Properties predicted by machine learning for known or invented materials

Crystal & Symmetry & Case & Functional & Remark & Result \\
\hline
Ir(111) contact to monolayer GaS & - & - & ML-r2SCAN+rVV10 with HSE06 band edges & this method failed a lab check & electron barrier 0.92 eV \\
La–Al–O glass (22.8 at.% La, 17.2 at.% Al and 60 at.% O) & - & - & ML-r²SCAN & a learned potential made the glass & static dielectric constant 18.5 \\
NaO(10-10)/RuTe2(110) & - & - & ML-r2SCAN+rVV10 with HSE06 band edges & - & valence offset (film less substrate) -1.03 eV \\
Ca4Mg2Cl6O3 (0001) surface & R-3m & from the bulk band edges & ML-HSE & - & ionization potential 8.36 eV \\
amorphous Al68La20Sr12 oxide & - & - & ML-HSE & a learned potential made the glass & estimated gap with tail states 5.16 eV \\
PbGdF5 & C2/c & - & ML-r²SCAN & - & electronic permittivity 2.85 \\
Fr6Ac2Pd3I24 & Pba2 & - & ML-r2SCAN+rVV10 & - & hole mass 1.80 m_e \\
SrNiLa4O8 & R3m & at 300 K & ML-r2SCAN+U & - & isotopically pure lattice thermal conductivity 2.56 W/(m K) \\
ZnZr2N3 & R3m & (02-21) surface & ML-r²SCAN & - & work function 3.08 eV \\
GeAsSe glass (atomic ratio Ge:As:Se = 42:23:35) & - & - & ML-r2SCAN with HSE06's shift & a learned potential made the glass; this method failed a lab check & estimated Tauc gap 0.73 eV \\
interface between Ag3Zn and a-Al2O3 & - & - & ML-r²SCAN & a learned potential made the glass & unrelaxed work of separation 0.64 J/m² \\
amorphous Ta35Hf34La31 oxide & - & - & ML-r2SCAN+rVV10 & a learned potential made the glass & Young's modulus 103 GPa \\
amorphous Mg55Ti28Fe12Ni5 & - & - & ML-r²SCAN & a learned potential made the glass; the modulus is about 15% above a fully relaxed glass's & Young's modulus 59 GPa \\
Cu2CdGeS4 (100) surface & Pmn21 & - & an ML model of the study of adsorption in HSE06 (starting from r2SCAN's structures) & - & adsorption energy of H by HSE06 0.89 eV \\
Y4N3 & I4/mmm & - & ML-r²SCAN & - & bulk modulus 130 GPa \\
ZnSiO3 & R-3 & interstitial O diffusion, ion charge: 2, path: the easiest & ML-HSE06 on a learned potential's paths & - & migration barrier 0.67 eV \\
Ti2AlN(0001)/WSe2(0001) stack & - & - & ML-r2SCAN+rVV10 with HSE06 band edges & this method failed a lab check & electron barrier 0.57 eV \\
Ca2In9Ge2As6P7 & C2 & - & ML-r²SCAN & - & electronic permittivity by r2SCAN 10.9 \\
Cu2ZnIn2S5 & Cm & F on the S site & an ML model of the study of a defect (r2SCAN, against HSE06's band edges) & further charges may be stable & defect's formation energy in mid-gap, under the growth that favours it 1.06 eV \\
Zr–Sc–Ba–Si–O–N glass (18.9 at.% Zr, 7.6 at.% Sc, 6.4 at.% Ba, 4.9 at.% Si, 56 at.% O and 6.2 at.% N) & - & - & ML-r2SCAN+rVV10 & a learned potential made the glass & Young's modulus 101 GPa \\
Ga3Zn5 & Pmmm & - & ML-r²SCAN & - & bulk modulus 73 GPa \\
interface between Ga and a-HfO2 & - & - & ML-r²SCAN & a learned potential made the glass; this method failed a lab check & effective work function 3.90 eV \\
Cs3RbGdBiTe5 & P42/nnm & - & ML-r²SCAN & - & energy of formation -1.22 eV per atom \\
Ni2Au5Ge4Sb4 (0001) surface & P-3m1 & - & ML-RPBE & - & adsorption energy of O by RPBE 1.94 eV \\